Machine-learning estimates, not calculations

compound  symmetry  system  method  remark  transition level above valence band (+4/+3) [eV]
monoclinic hafnium oxide  P2_1/c, no. 14  vacancy–Mn complex (Vac_O–Mn_i)  ML-HSE06  shallow levels aren't counted  1.98